Estimated by a model fitted to DFT

compound & symmetry & system & method & remark & result \\
\hline
sapphire (Al$_{2}$O$_{3}$) & - & hafnium-on-aluminum substitution adjacent to a niobium-on-aluminum substitution (Hf$_{Al}$–Nb$_{Al}$) & surrogate HSE06 & shallow levels aren't counted & transition level below conduction band (0/-1) 1.42 eV \\
ZB AsGa & - & carbon-on-arsenic substitution adjacent to interstitial iron (C$_{As}$–Fe$_{i}$) & ML-predicted HSE06 & - & binding energy (positive if they attract) (Fermi level at mid-gap) 0.52 eV \\
wurtzite GaN & P63mc & Hf on Ga's site next to S on N's site & ML-HSE06 & - & binding energy (positive if they attract) (Hf_Ga(+1) + S_N(+1) → Hf_Ga–S_N(+2)) -0.75 eV \\
4H-CSi & - & palladium-on-silicon substitution adjacent to interstitial copper (Pd$_{Si}$–Cu$_{i}$) & ML-estimated HSE06 & - & binding energy (positive if they attract) (Fermi level at the valence band's top) 0.28 eV \\
baddeleyite-type HfO$_{2}$ & - & selenium-on-oxygen substitution adjacent to interstitial nitrogen (Se$_{O}$–N$_{i}$) & ML-predicted HSE06 & shallow levels aren't counted & transition level above valence band (-1/-3) 3.71 eV \\
tungstenite (S$_{2}$W) & P6$_{3}$/mmc & silver-on-tungsten substitution adjacent to a germanium-on-tungsten substitution (Ag$_{W}$–Ge$_{W}$) & ML-HSE06 & - & binding energy (positive if they attract) (Ag_W(-1) + Ge_W(-1) → Ag_W–Ge_W(-2)) 0.16 eV \\
bixbyite In$_{2}$O$_{3}$ & Ia$\bar{3}$ & phosphorus-on-indium substitution adjacent to interstitial carbon (P$_{In}$–C$_{i}$) & ML-predicted HSE06 & shallow levels aren't counted & transition level below conduction band (+1/0) 0.23 eV \\
diamond cubic Si & Fd$\bar{3}$m & nitrogen substitutional adjacent to interstitial sodium (N$_{Si}$–Na$_{i}$) & ML-estimated HSE06 & shallow levels aren't counted & transition level above valence band (+1/0) 0.07 eV \\
WSe2 & P63/mmc & Au migration by the interstitial mechanism, bulk 2H, charge -1 & ML-predicted HSE06 & - & migration barrier 1.25 eV \\
α-quartz O$_{2}$Si & - & oxygen vacancy adjacent to interstitial carbon (V$_{O}$–C$_{i}$) & ML-HSE06 & - & binding energy (positive if they attract) (v_O(0) + C_i(-1) → v_O–C_i(-1)) 2.32 eV \\
wurtzite AlN & P63mc & vacancy of Al next to interstitial Cl & estimated HSE06 & shallow levels aren't counted & transition level above valence band (-2/-4) 5.41 eV \\
BN & F$\bar{4}$3m & iodine diffusing interstitially, zinc-blende, triply positive & estimated HSE06 & - & migration barrier 3.82 eV \\
monoclinic O$_{2}$Zr & - & tantalum-on-zirconium substitution adjacent to interstitial cobalt (Ta$_{Zr}$–Co$_{i}$) & ML-HSE06 & - & binding energy (positive if they attract) (Ta_Zr(+1) + Co_i(0) → Ta_Zr–Co_i(+1)) 0.14 eV \\
zinc-blende ZnSe & F-43m & Li on Zn's site next to interstitial C & estimated HSE06 & - & binding energy (positive if they attract) (Li_Zn(-1) + C_i(0) → Li_Zn–C_i(-1)) 0.41 eV \\
zinc telluride (ZnTe) & F$\bar{4}$3m & vacancy-mediated tungsten diffusion on the zinc sublattice, zinc-blende, doubly negative & ML-predicted r²SCAN & - & migration barrier 1.69 eV \\
indium gallium zinc oxide (InGaZnO$_{4}$) & P2/m & oxygen on the zinc site adjacent to a silicon-on-gallium substitution (O$_{Zn}$–Si$_{Ga}$), ordered alloy structure & estimated HSE06 & shallow levels aren't counted & transition level above valence band (+3/+2) 0.82 eV \\
beta-Ga2O3 & C2/m & In on Ga's site next to Na on Ga's site & surrogate HSE06 & shallow levels aren't counted & transition level above valence band (-1/-2) 1.39 eV \\
Cu2O & Pn-3m & Cl on O's site next to Ge on Cu's site & ML-predicted HSE06 & - & binding energy (positive if they attract) (Cl_O(+1) + Ge_Cu(+1) → Cl_O–Ge_Cu(+2)) -0.84 eV \\
rock-salt MgO & - & beryllium-on-magnesium substitution adjacent to a potassium-on-magnesium substitution (Be$_{Mg}$–K$_{Mg}$) & ML-predicted HSE06 & shallow levels aren't counted & transition level below conduction band (+2/+1) 6.5 eV \\
Ge & Fd$\bar{3}$m & bismuth diffusing interstitially, diamond-cubic, singly positive & ML-predicted r²SCAN & - & migration barrier 1.28 eV \\
zinc-blende SiGe & F-43m & Au on Ge's site next to interstitial F, an ordered alloy & estimated HSE06 & - & binding energy (positive if they attract) (Fermi level at the conduction band's bottom) 0.06 eV \\
rutile SnO2 & P42/mnm & La on Sn's site next to interstitial Mn & estimated HSE06 & shallow levels aren't counted & transition level above valence band (+1/0) 2.58 eV \\